Estimates for ideal, clean interfaces

ML-estimated r²SCAN+rVV10 run on tetragonal Sn(110) grown on hexagonal MoSe₂(0001) (remark: this method failed a lab check: work of separation) finished: work of separation W_sep = 0.4 J m-2